Rough figures, taken from calculations and perturbed at random.

We report the approximate DFT-r2SCAN upper bound on the migration barrier (within the (0 1 0) plane) for Cu migration by the interstitial mechanism in HfZrO4 (Pc, ordered ferroelectric, charge +1) as about 1.66 eV.
The predicted segregation energy (from the interior of Ge) for interstitial Na at the Ge/Si(001) interface (0.84×10¹⁴ per cm²), using approximate DFT-r2SCAN, is -0.10 eV.
The table lists the approximate r2SCAN+rVV10 with HSE06 band edges valence offset (film less substrate) for I222 Ag2BaSnSe4(001) on Fd-3m Ca2Ta2O7(100) as 2.5 eV.
The value we adopt for the approximate DFT-r2SCAN migration barrier (along [0 0 1]) of diffusion of interstitial Br in Si3N4 (P6_3/m, β-phase, 1- charge state) is about 0.01 eV.
Q: What is the approximate DFT-r2SCAN transition level above valence band (+1/0) for Mg on Si's site next to a vacancy of C in 4H-SiC (P63mc)? A: about 0.08 eV.
Approximate DFT-r2SCAN shift of the band offsets (In0.5Ga0.5P less GaAs) for Al in place of Ga or In at the interface of In0.5Ga0.5P on GaAs(001) (1.56×10¹⁴ per cm²): 0.01 eV.
The short answer is that the approximate HSE06 + spin-orbit coupling hole barrier from the first layer into the second for the junction between SiGe (Ge content 25%) and SiSn (Sn content 9.375%) on Si0.75Ge0.25(110) is -0.4 eV.
The short answer is that the approximate DFT-HSE06 transition level above valence band (+2/+1) for the vacancy-Si pair (Vac_{O}–Si_{Al}) in sapphire (Al2O3) (remark: Si_Al–v_O can rearrange into a lower defect) is about 3.8 eV.
The approximate DFT-r2SCAN prediction for the partition energy (inside Si0.75Ge0.25 less inside Si) of Sb in place of Ge or Si at the interface of Si0.75Ge0.25 on Si(110) (1.19×10¹⁴ per cm²) (remark: the alloy is an ordered stand-in) is about 0.07 eV.
As for sample 1 of the Ge/amorphous Ni0.50Ge0.50 junction with Ge replaced by C at site 3 of the film (neighbour shell of 1 Ni and 3 Ge), the segregation energy from the bulk with approximate r2SCAN (VASP, relaxed) comes out at -0.50 eV.
This section concerns PtGe2 on β-Ga2O3(100) (remark: this method failed its lab check), whose hole barrier in approximate r2SCAN with HSE06 band edges is about 3.62 eV.
Result for the junction between Al0.9375Ga0.0625As0.0625Sb0.9375 and In0.9375Al0.0625As0.9375Sb0.0625 on GaSb(001), approximate HSE06 + spin-orbit coupling level, electron barrier from the first layer into the second: about -1.09 eV.
In the approximate r2SCAN+rVV10 with HSE06 band edges description of a bilayer with BiOCl on top of PbFI, the electron barrier from the lower sheet into the upper is -1.1 eV.
Entry for the vacancy-Ti pair (Vac_{Si}–Ti_{Hf}) in hafnon (HfSiO4) (remark: Ti_Hf–v_Si can rearrange into a lower defect): approximate DFT-HSE06 metastable transition level below conduction band (-2/-3) = 4.56 eV.
Turning to As in place of N at the interface of Al0.25Ga0.75N on GaN(0001) (0.71×10¹⁴ per cm²), the approximate DFT-r2SCAN segregation energy (from the interior of Al0.25Ga0.75N) amounts to -0.31 eV.
Checked the approximate r2SCAN+rVV10 with HSE06 band edges conduction offset (film less substrate) for the Ta2O5(100)/CaMg2As2(0001) heterointerface and got -1.0 eV.
The predicted binding energy (positive if they attract) (C_N(-1) + Mn_Ga(0) → C_N–Mn_Ga(-1)) for the Mn-C pair (Mn_{Ga}–C_{N}) in hexagonal GaN, using approximate DFT-r2SCAN, is 0.66 eV.
The approximate HSE06 + spin-orbit coupling functional places the hole barrier from the first layer into the second for the junction between InAlN (In content 25%) and InGaN (In content 6.25%) on GaN(0001) (remark: this method failed a lab check: barrier for holes) at -0.11 eV.
